- Ni3O(OH)4 (P-3m1): ML-r2SCAN+U J_s 0.009 T
- TiAg2SrSe3S (P1, no. 1): ML-r2SCAN+rVV10 and r2SCAN highest shear-mode piezoelectric charge coefficient 28.9 pC/N
- Al3Mo (Immm, no. 71): ML-r2SCAN imaginary part of the dielectric constant due to interband transitions at 2 eV 15.9
- Ba3NiSn3Ge6Rh2 (Pmmm, no. 47): ML-r2SCAN magnetic moment per atom 0.000 μ_B/atom
- CoGa8 (Pmmm, no. 47): ML-r2SCAN F_vib(50 K) 24.3 meV per atom
- Ga4Nb8CN3 (P-3m1, no. 164): ML-r2SCAN spectral extent of optical hyperbolicity 0.000 eV
- MnBi3S6 (P2_1/m, no. 11): ML-r2SCAN estimated minimum vertical gap between the valence and conduction bands 0.46 eV
- HfSc4Ni (Amm2, no. 38): ML-r2SCAN density of states at the Fermi level with spin-orbit coupling 1.02 per eV per atom